{"compound": "CuPdCl4", "space_group": "P21/c", "system": "(11-2) surface, from the bulk band edges", "method": "ML-r²SCAN+rVV10", "IP [eV]": 6.81}
{"compound": "barium nickel germanide (Ba5Ni2Ge3)", "space_group": "I-4m2", "method": "ML-hybrid DFT (HSE06)", "estimated bandgap energy [eV]": 0.00}
{"compound": "rubidium titanium bromide (Rb3TiBr6)", "space_group": "P21/c", "method": "ML-r²SCAN+U+rVV10", "CBM effective mass [mₑ]": 14.6}
{"compound": "LaRbTeSe", "space_group": "R3m", "method": "ML-r²SCAN+rVV10", "hole effective mass [mₑ]": 0.96}
{"compound": "scandium tin sulfide (Sc2SnS5)", "space_group": "Imm2", "system": "(112) slab", "method": "ML-DFT (r2SCAN)", "E_surf [J m⁻²]": 0.45}
{"compound": "zircon-type HfSiO4(101) deposited on orthorhombic Ca3SiO(100)", "method": "ML-r²SCAN+rVV10", "remark": "this method failed a lab check", "W_sep [J m⁻²]": 1.97}
{"compound": "amorphous 52K₂O-32Ga₂O₃-16P₂O₅ (mol%)", "method": "ML-r²SCAN+rVV10", "remark": "a learned potential made the glass", "Young's modulus E [GPa]": 36.2}
{"compound": "a-ZrO2–crystalline WN interface, with 4.5 O/nm² at the interface", "method": "ML-DFT (r2SCAN)", "remark": "a learned potential made the glass; this method failed a lab check", "eWF [eV]": 4.56}
{"compound": "scandium palladium antimonide (ScPdSb)", "space_group": "F-43m", "system": "(110) slab, from the bulk band edges", "method": "ML-DFT (r2SCAN)", "IP [eV]": 3.93}
{"compound": "Cu(111) on SrMoO4(112) (scheelite structure)", "method": "ML-r²SCAN+rVV10", "remark": "this method failed a lab check", "W_sep [J m⁻²]": 0.70}
{"compound": "Mg2BiAsP2O11", "space_group": "P-1", "system": "interstitial O", "method": "ML-r²SCAN with HSE06 band edges", "remark": "further charges may be stable", "transition level ε(+/0) measured from the VBM [eV]": 1.07}
{"compound": "Ir(001) on an Y-terminated aluminium diboride-type YB2(11−21) substrate", "method": "ML-r²SCAN+rVV10", "remark": "this method failed a lab check", "W_sep [J m⁻²]": 4.28}
{"compound": "a-ZrO2–crystalline PdTiC2 interface, with 2 O/nm² at the interface", "method": "ML-DFT (r2SCAN)", "remark": "a learned potential made the glass; this method failed a lab check", "eWF [eV]": 3.83}
{"compound": "NiZrGe4As6(211) slab", "space_group": "P4/m", "method": "an ML model of the study of adsorption in HSE06 (starting from r²SCAN's structures)", "E_ads(O) from HSE06 [eV]": 0.03}
{"compound": "interface between VPt3 and F-terminated diamond(001)", "method": "ML-r²SCAN with HSE06 band edges", "remark": "this method failed a lab check", "electron injection barrier [eV]": 1.44}
{"compound": "amorphous Ga6S15Sb12Se67", "method": "an ML model of a learned potential", "ρ [g/cm3]": 4.27}